These calculated values have been blurred a little, so none is exact.

Evaluating the migration energy barrier E_m parallel to the (0 0 1) plane for gallium interstitial migration in wurtzite BeO (triply positive) with approximate DFT (r2SCAN) gives about 2.24 eV.
The short answer is that the approximate r2SCAN (Ansatz, on VASP's structure) E_seg (bulk → site) for Al for Si in the film (site 11, with 7 Ti and 3 Si as neighbours) at a contact of amorphous Ti0.50(Si,Ge)0.50 on Si0.5Ge0.5, wide sample 3 is -0.71 eV.
In this work, the interfacial work of separation for a film of orthorhombic La4O4Se3(110) on chalcopyrite AgInTe2(110) at the approximate r2SCAN+rVV10 level is 0.6 J/m^2.
Using approximate r2SCAN+rVV10 with HSE06 band edges, we find that the valence-band offset (InSb minus Sc2Si2O7) for cubic InSb(110) grown on monoclinic Sc2Si2O7(010) is 4.54 eV.
